## C6F16Br2GeP2 in C2/c
ML-r²SCAN+rVV10 shifted to the HSE06 gap results
optical absorption edge at 1 μm⁻¹ (direct transitions only): 5.5 eV